Surrogate-model predictions

Formula; Method; Remark; Ideal work of separation (W_sep) [J m⁻²]
Mo2C(111) covered by Mo(110); surrogate r2SCAN+rVV10; -; 4.8
CaCO3(10-14) covered by PtF4(100); surrogate r2SCAN+rVV10; -; 1.1
Na2PtO2(001) covered by LaSF(001); surrogate r2SCAN+rVV10; -; 0.5
monoclinic Al2O3(100) covered by CeO2(110); surrogate r2SCAN+rVV10; -; 1.1
LaGaO3(110) covered by trigonal GeO2(10-10); surrogate r2SCAN+rVV10; -; 2.3
LaCrO3(001) covered by Rh(100); surrogate r2SCAN+rVV10; this method failed a lab check: work of separation; 2
C2/c Li3TaO4(001) on Fm-3m SrF2(110); surrogate r2SCAN+rVV10; -; 1
Gd3NbO7(010) covered by FeSe2(010); surrogate r2SCAN+rVV10; -; 0.8
orthorhombic SrZrO3(001) covered by Ag2SiO3(010); surrogate r2SCAN+rVV10; -; 1.3
KBr(100) covered by ZnF2(100); surrogate r2SCAN+rVV10; -; 0.4
MgPd(111) covered by LaCuO3(01-12); surrogate r2SCAN+rVV10; -; 4.7
NdSb(100) covered by Sc3InN(110); surrogate r2SCAN+rVV10; -; 1.3